Compound; Space group; Functional; Hole effective mass mh* [m0]
Cs2HgCl4; I4/mmm; ML-r2SCAN+rVV10; 0.91